Estimates from a network trained on simulations for known or invented materials

[ML-r2SCAN] Ni2Si on H-terminated diamond(111): interface energy = 0.94 J/m²
[ML-r2SCAN] V3Sn on a CdSe(10-10) substrate: interface energy = 0.67 J/m²
[ML-r2SCAN] MgB2 on Ge(110): interface energy = 0.89 J/m²
[ML-r2SCAN] Fe on an AlN(000-1) substrate: interface energy = 4.55 J/m²
[ML-r2SCAN] ErS on a BeTe(110) substrate: interface energy = -0.16 J/m²
[ML-r2SCAN] NbIr3 on a Ga2AsSb(001) substrate: interface energy = 1.13 J/m²
[ML-r2SCAN] Ta on a ZnO(000-1) substrate: interface energy = -2.78 J/m²
[ML-r2SCAN] Ti2Ga on an O-terminated diamond(110) substrate: interface energy = -4.38 J/m²
[ML-r2SCAN] V3Si on an AlGaN2(10-10) substrate: interface energy = 1.56 J/m²
[ML-r2SCAN] VPt3 on a β-Ga2O3(001) substrate: interface energy = 1.53 J/m²
[ML-r2SCAN] Ni2Ga3 on a β-Ga2O3(010) substrate: interface energy = 1.63 J/m²
[ML-r2SCAN] K on a ZnTe(001) substrate: interface energy = -2.10 J/m²
[ML-r2SCAN] YAs on an InP(110) substrate: interface energy = 0.26 J/m²
[ML-r2SCAN] NbPt2 on a GaAs(110) substrate: interface energy = 1.02 J/m²
[ML-r2SCAN] V2B3 on an AlGaN2(0001) substrate: interface energy = 2.13 J/m²
[ML-r2SCAN] ErSi on a ZnTe(001) substrate: interface energy = -0.08 J/m²
[ML-r2SCAN] ZrZn2 on InGaAs2(110): interface energy = 0.23 J/m²
[ML-r2SCAN] LaRh2 on AlN(000-1): interface energy = 1.65 J/m²
[ML-r2SCAN] RhTe on a Cd2SeTe(001) substrate: interface energy = 0.49 J/m²
[ML-r2SCAN] Be on a CdS(000-1) substrate: interface energy = 0.82 J/m²
[ML-r2SCAN] ScPt3 on an AlN(000-1) substrate: interface energy = 1.75 J/m²
[ML-r2SCAN] ReO3 on a CdSe(0001) substrate: interface energy = 0.11 J/m²
[ML-r2SCAN] Na on a diamond(110) substrate: interface energy = 4.43 J/m²
[ML-r2SCAN] ZrB12 on a Ge(001) substrate: interface energy = 1.51 J/m²